Estimates, from a fitted model

For each compound: ML-estimated work function [eV]; ML-estimated thermal conductivity [W/(m K)]; ML-estimated bulk modulus [GPa]
La0.49Sr0.51B6 2.6, 40, 170
TlHgS2 5.1, 0.70, 27.3
LaB3.516Ni2.344 3.1, 28, 171
Nb2SiO4 4.1, 4.8, 167
Cs0.8Rb0.2 2.0, 17, 2.16
TbTiAgSn2 4.1, 7.5, 79
Ta6Si5 4.5, 16, 224
Na7Au5O2 3.3, 10, 40.5